Within ML-r²SCAN, Cs3Ag7GeW9 (P4/n) is found to have a ρ of 10.1 g/cm^3. Within ML-r²SCAN, CaY2Al4 (I4/mmm) is found to have a Young's modulus (Y) of 102 GPa. La6AsP2Te3 (C2/m) was studied in ML-r2SCAN+rVV10, where its Im ε_inter at ħω = 1.25 eV equals 2.17. Within ML-r2SCAN+rVV10, amorphous B59Si27Hf14 oxide (remark: a learned potential made the glass) is found to have an average coordination number of the cations of 3.68. Within ML-r²SCAN, AcScO3 (Imma) is found to have a K of 161 GPa. Within ML-r²SCAN, In2CoO4Ge2 (I4/mmm) is found to have an optical dielectric constant (real part, 633 nm) of 2.5. Within ML-r2SCAN+rVV10 with HSE06 band edges, Al_{Si} in Au2GeSiP2 (P1) (at the allowed chemical potentials that minimize its formation energy) (remark: further charges may be stable) is found to have a ΔE_f(q = 0) with the Fermi energy at the VBM of 0.79 eV. Within ML-r2SCAN+rVV10, PdSnO3 (R-3) is found to have a m_h (∥ ab) of 5.2 m_0. La2Mg6Al3 (P-62m) was studied in ML-r²SCAN, where its reflectivity for light of wavelength 450 nm equals 59.2 %. Within ML-r2SCAN+rVV10 shifted to the HSE06 gap, Au2MgP2O6 (C2/c) is found to have a direct absorption coefficient at 589 nm of 0.0 per μm. Mn2PtO6 (P-31m) (for T = 300 K) was studied in ML-r2SCAN+U+rVV10, where its lattice thermal diffusivity (D_lat) equals 21.4 mm²/s. Cs4AgAuGe2 (C2/m) was studied in ML-r2SCAN with spin–orbit coupling, where its valence-band spin splitting equals 0.00 meV. ordered PdSe1.2S0.8 (P2_1) was studied in ML-r2SCAN+rVV10, where its isochoric specific heat capacity (298 K) equals 0.304 J/g·K. Within ML-r²SCAN, CoAu2 (I4/mmm) is found to have a position of the reflectivity dip of 484 nm. Within ML-r²SCAN, Pd5MgIn2 (Immm) is found to have a negative of the ratio of the real to the imaginary part of the permittivity at 633 nm of 0.60. Pm-3m ScPd3(111) on P63/m Sr3GaN3(0001) was studied in ML-r2SCAN+rVV10, where its shortest interatomic distance across the interface equals 2.10 Å. Within ML-r²SCAN, MgCdS3 (Imm2) is found to have a predicted logarithmic volume derivative of the minimum direct bandgap of -1.92 eV. Within ML-r2SCAN+rVV10, Np2Al3Co3Sn6Te5 (Cmm2) is found to have an optical absorption per unit volume of a small spherical particle in water between 400 and 700 nm of 9.3 μm²/μm³. Zn8Cu8Ag2Pd7Au35 (Cmmm) was studied in ML-r²SCAN, where its solar energy absorption of an opaque layer equals 27.4 %. Ca2HfSnO6 (P21/c) (at 300 K) was studied in ML-r2SCAN+U, where its κ_lat (c axis) equals 6.0 W m⁻¹ K⁻¹. Cs4AsF (C2/c) was studied in ML-r2SCAN shifted to the HSE06 gap, where its index of refraction at 589 nm equals 2.39. BiWO4F (P4/n) was studied in ML-r²SCAN, where its optical anisotropy Δn equals 0.073. Within ML-r²SCAN, CaY2Al18Ga12Ni3 (P-3m1) is found to have a reflectivity for light of wavelength 650 nm of 68.7 %. Within ML-r²SCAN, Ba2Zn5Sn5Pd6 (P4/mbm) is found to have an Im ε_inter at ħω = 0.5 eV of 74.